Estimated by a model fitted to DFT

Formula; Symmetry; System; Theory; Remark; Result
3C-SiC; -; As on Si's site next to Cl on C's site; estimated HSE06; -; binding energy of the complex formed via As_Si(+1) + Cl_C(+2) → As_Si–Cl_C(+3) -0.73 eV
ZnS; F-43m; Si migration by the interstitial mechanism, zinc-blende, charge 0; estimated r2SCAN; -; activation energy for migration 0.8 eV
CuAu-type InGaAs2; -; substitutional Lu on the Ga sublattice next to Ta replacing an In atom, an ordered alloy; ML-estimated HSE06; shallow levels aren't counted; energy of the +1/0 transition above the valence band top 0.59 eV
bixbyite Y2O3; -; N on interstitial sites [+1]; ML-estimated HSE06; -; hopping barrier for long-range diffusion 1.82 eV
monoclinic HfO2; -; 1NN complex of one Be atom in an interstitial position with Te occupying one O site; ML-estimated HSE06; -; stabilization energy of the pair in Te_O(0) + Be_i(0) → Te_O–Be_i(0) 0.72 eV
GeO2; P42/mnm; W migration by the interstitial mechanism, rutile, charge 0; ML-predicted r2SCAN; -; migration barrier 1.68 eV
InGaZnO4; P2/m; nearest-neighbor pair of Ti in place of one Zn atom and Ba at a Zn site, an ordered alloy; ML-HSE06; -; neutral binding energy 0.2 eV
zinc-blende GaP; -; complex of interstitial gallium and a sodium interstitial; ML-HSE06; -; binding energy (attraction positive) for Ga_i(-1) + Na_i(+1) → Ga_i–Na_i(0) 0.82 eV
h-BN; P63/mmc; Zr-on-B substitution and substitutional W on the B site on neighbouring sites; ML-HSE06; -; binding energy for E_F pinned at mid-gap 0.17 eV
corundum (Al2O3); -; Li on Al's site next to N on O's site; ML-estimated HSE06; shallow levels aren't counted; 0/-1 level relative to the VBM 2.38 eV
monoclinic ZrO2; P21/c; Ta_Zr substitutional defect and I at a site normally held by O on neighbouring sites; estimated HSE06; shallow levels aren't counted; ε(+4/+2) above the valence band maximum 0.58 eV
β-Si3N4; -; Fe on Si's site next to a vacancy of N; ML-HSE06; shallow levels aren't counted; +2/+1 thermodynamic level below the CBM 4.97 eV
rhombohedral LaAlO3; -; nearest-neighbor pair of an Al atom at an interstitial site and substitutional Sn on the Al sublattice; ML-HSE06; shallow levels aren't counted; energy of the +1/0 transition above the valence band top 5.04 eV
Si2N2O; Cmc21; single Li atom replacing Si adjacent to Cl at a site normally held by O; estimated HSE06; -; binding energy (positive if they attract) (Fermi level at mid-gap) 3.57 eV
ZnSe; F-43m; iron hopping via vacancies, zinc-blende, on Zn's site, paired with a vacancy of Zn, charge -3; ML-estimated r2SCAN; -; rate-limiting migration barrier 1.29 eV
wurtzite GaN; -; nearest-neighbour configuration of the F-on-N substitution and a vacancy on the N sublattice; ML-predicted HSE06; -; energy released by the reaction F_N(0) + v_N(-1) → F_N–v_N(-1) 0.88 eV